# Estimates from a network trained on simulations (not first-principles results)

Calculations on LaNi4Si4 in I4/m, tetragonal with ML-r2SCAN yield a rms Fermi velocity of 4.06 ×10⁵ m/s.

With ML-r2SCAN, we obtain for Ca3MgSc3SiGe in Pmm2, orthorhombic a rms Fermi velocity of 2.56 ×10⁵ m/s.

Calculations on Hf24Zr7ScAg2Rh14 in Cmmm with ML-r2SCAN yield a rms Fermi velocity of 3.05 ×10⁵ m/s.

Calculations on CaSb in P2/m with ML-r2SCAN+rVV10 yield a rms Fermi velocity of 5.79 ×10⁵ m/s.

With ML-r2SCAN, we obtain for Tm6Sc14Zn7Ni30Sn7 in Cmm2, orthorhombic a rms Fermi velocity of 2.88 ×10⁵ m/s.

With ML-r2SCAN, we obtain for LaTi2Si4 in I4/mmm, tetragonal a rms Fermi velocity of 3.70 ×10⁵ m/s.

With ML-r2SCAN, we obtain for Y2Pd16Al in R3m, rhombohedral a rms Fermi velocity of 2.49 ×10⁵ m/s.

Calculations on ZrNbCu2Si4 in P4mm with ML-r2SCAN yield a rms Fermi velocity of 5.66 ×10⁵ m/s.

With ML-r2SCAN, we obtain for Gd3Ru4Si12 in Cmce, orthorhombic a rms Fermi velocity of 3.02 ×10⁵ m/s.

With ML-r2SCAN+rVV10, we obtain for InTa4Te7 in Pm, monoclinic a rms Fermi velocity of 2.87 ×10⁵ m/s.

With ML-r2SCAN, we obtain for Sc2ZrAl5 in I4/mmm, tetragonal a rms Fermi velocity of 4.78 ×10⁵ m/s.

With ML-r2SCAN, we obtain for Zn4Cu8Au5 in P4/mmm, tetragonal a rms Fermi velocity of 10.5 ×10⁵ m/s.

Calculations on Ba2AgPt3Sb4 in P-4m2, tetragonal with ML-r2SCAN+rVV10 yield a rms Fermi velocity of 6.37 ×10⁵ m/s.

With ML-r2SCAN, we obtain for Ni7Li3 in C2/m a rms Fermi velocity of 3.48 ×10⁵ m/s.

Calculations on Th2Cu3AgGe4 in P-4m2 with ML-r2SCAN yield a rms Fermi velocity of 5.85 ×10⁵ m/s.

Calculations on Ni4In2N in I4/mmm, tetragonal with ML-r2SCAN yield a rms Fermi velocity of 3.71 ×10⁵ m/s.

With ML-r2SCAN, we obtain for Y3Zn2Ni2 in Cmmm, orthorhombic a rms Fermi velocity of 3.97 ×10⁵ m/s.

Calculations on VW8In in I4/mmm with ML-r2SCAN yield a rms Fermi velocity of 4.42 ×10⁵ m/s.

With ML-r2SCAN, we obtain for Co2Cr3B4 in P21/c a rms Fermi velocity of 1.58 ×10⁵ m/s.

Calculations on Cu3Mg4Al in C2/m, monoclinic with ML-r2SCAN yield a rms Fermi velocity of 9.8 ×10⁵ m/s.

With ML-r2SCAN, we obtain for Ba4Ag in I4/m, tetragonal a rms Fermi velocity of 2.86 ×10⁵ m/s.

With ML-r2SCAN, we obtain for Fe6BiSn12 in R-3, rhombohedral a rms Fermi velocity of 3.21 ×10⁵ m/s.

Calculations on Y4NTeSe2 in Pmmm with ML-r2SCAN yield a rms Fermi velocity of 4.28 ×10⁵ m/s.

Calculations on MgAl3Cr2B in Ima2, orthorhombic with ML-r2SCAN yield a rms Fermi velocity of 2.54 ×10⁵ m/s.